| formula | space group | theory | predicted band-gap energy [eV] |
|---|---|---|---|
| Ni2PtIn | P4/mmm | ML-DFT-r2SCAN | 0.00 |
| Sc2V2Fe2PdRu | P4/mmm | ML-DFT-r2SCAN | 0.00 |
| Cs3Au8S6 | C2/m | ML-DFT-r2SCAN | 0.16 |
| Rb12Ag3O5 | P4/mmm | ML-r2SCAN+rVV10 | 0.00 |